Machine-learning estimates, not calculations

{"compound": "hexagonal ZrTe(112̄0) on cubic Mo₃Al₂C(110)", "method": "ML-estimated r²SCAN+rVV10", "work of separation [J/m^2]": 2.37}